Machine-learning estimates, not calculations

ML-estimated HSE06 gives the nearest-neighbour pair of one N atom in an interstitial position and Na at a site normally held by Hf in HfO2 (space group Pca21) (remark: shallow levels aren't counted) an energy of the +1/0 transition above the valence band top of 1.5 eV.

estimated HSE06 predicts that substitutional Se on the O site next to substitutional Na on the Al site in α-Al2O3 (remark: shallow levels aren't counted) has a transition level for +1/0 relative to the VBM of 1.75 eV.

estimated HSE06 predicts that F on O's site next to Mo on Ga's site in β-Ga2O3 (remark: shallow levels aren't counted) has a (+2/+1) level measured from the valence band maximum of 2.58 eV.

estimated HSE06 predicts that a complex of substitutional phosphorus on the silicon sublattice and interstitial silicon in α-quartz SiO2 (space group P3221) (remark: shallow levels aren't counted) has a transition level above valence band (0/-1) of 5.97 eV.

ML-predicted HSE06 predicts that the first-neighbour pair formed by a single Mg atom replacing Si and a single Ge atom replacing C in 4H-SiC (remark: shallow levels aren't counted) has a E(+1/0) − E_VBM of 0.47 eV.

estimated HSE06 gives Ta at a site normally held by Zr as a nearest neighbour of Al at a site normally held by Zr in monoclinic ZrO2 (space group P21/c) (remark: shallow levels aren't counted) an energy of the 0/-1 transition above the valence band top of 4.82 eV.

surrogate HSE06 gives As replacing a N atom paired with Sb replacing a Si atom in β-Si3N4 (remark: shallow levels aren't counted) a thermodynamic charge transition level (+2/+1) from the valence band of 0.35 eV.

ML-estimated HSE06 predicts that a complex of substitutional B on the C sublattice and a V_C vacancy in diamond (remark: shallow levels aren't counted) has a ε(-1/-2) − E_V of 3.28 eV.

ML-estimated HSE06 gives the N_B-Nb_B complex in h-BN (space group P63/mmc) (remark: shallow levels aren't counted) a transition level above valence band (0/-1) of 4.38 eV.